Compound  Space group  System  Method  Remark  Result
Ru2MgSe4  Fd-3m  neutral Ru vacancy (VRu), at the Ru-rich extreme  ML-DFT (r2SCAN)  -  formation energy 1.0 eV
TiNi3/Ge(111)  -  -  ML-DFT (r2SCAN)  -  interface energy 0.9 J/m2
thallium monosulfide  Pnnm  -  ML-DFT (r2SCAN)  -  static relative permittivity 26
ZrGeSbSe2S2  R3m  -  ML-hybrid DFT (HSE06)  -  predicted electronic band gap 0.3 eV
ULa2Ba3As6  C2/m  -  ML-hybrid DFT (HSE06)  -  predicted electronic band gap 1.1 eV
AgGaGeSe4  I-4  Ag vacancy  ML-DD-RSH-CAM  further charges may be stable  (0/1-) level relative to the valence band maximum 0.1 eV
a-Se0.39Ni0.35Ga0.26  -  -  ML-r2SCAN with HSE06's shift  a learned potential made the glass; this method failed a lab check  predicted Tauc-plot optical bandgap 1.8 eV
Cd2LaAsSe2  P3m1  -  ML-hybrid DFT (HSE06)  -  predicted electronic band gap 1.5 eV
Ir(100) contact to SnO monolayer  -  -  ML-r2SCAN+rVV10 with HSE06 band edges  this method failed a lab check  n-type Schottky barrier 2.1 eV
MnSr2As2  Cmc21  -  ML-DFT (r2SCAN)  -  electron band mass 0.6 m_e
P-3m1 TiSe2(0001) on R3m InSe(0001)  -  -  ML-r2SCAN+rVV10 with HSE06 band edges  this method failed a lab check  n-type Schottky barrier 0.8 eV
ZrSiO4(101) (zircon structure) with a Pt(001) overlayer  -  -  ML-r2SCAN+rVV10 with HSE06 band edges  -  n-type Schottky barrier 3.6 eV